crystal; symmetry; system; theory; energy of formation [eV]
trigonal Ra5Np4O15; P-3m1; neutral Np-site vacancy, under neptunium-rich conditions; ML-r²SCAN; 10.81
hexagonal zirconium disilicide; P6/mmm; neutral Si-site vacancy, under silicon-rich conditions; ML-r²SCAN; 0.00